Estimated by a model fitted to DFT

germanium (Ge), Ta_{Ge}-Te_{Ge} associate by ML-HSE06 (remark: shallow levels aren't counted) => trap level Et − Ev (2+/1+) 0.35 eV